Estimates for ideal, clean interfaces

formula & functional & remark & result \\
\hline
Rh(111)/NbO(110) & ML-estimated r2SCAN+rVV10 & this method has passed no lab check, and failed one on pairs that react & work of interfacial separation per unit area 3.8 J/m2 \\
BaZrN$_{2}$(001) covered by NaInSe$_{2}$(10-14) & ML-estimated r2SCAN+rVV10 & - & interface separation energy 0.8 J/m2 \\
Pm-3n Nb3Ge(111) on Im-3m Fe(111) & ML-estimated r2SCAN+rVV10 & - & interface separation energy 5 J/m2 \\
I4/mmm In(001) on Pmn21 Cu2MgSiSe4(010) & ML-estimated r2SCAN+rVV10 & this method failed a lab check: work of separation & interface separation energy 0.4 J/m2 \\
TbN(100) covered by Ge$_{4}$As$_{2}$Te$_{7}$(0001) & ML-estimated r2SCAN+rVV10 & - & interface separation energy 0.5 J/m2 \\
Ccce AuSn4(010) on P4/nmm BaHfN2(001) & ML-estimated r2SCAN+rVV10 & this method failed a lab check: work of separation & interface separation energy 0.9 J/m2 \\
I4/mmm VNi3(112) on Fm-3m Mg2Sn(111) & ML-estimated r2SCAN+rVV10 & this method failed a lab check: work of separation & interface separation energy 2.1 J/m2 \\
Nb(110)/ReO$_{3}$(110) & ML-estimated r2SCAN+rVV10 & this method has passed no lab check, and failed one on pairs that react & work of interfacial separation per unit area 3.4 J/m2 \\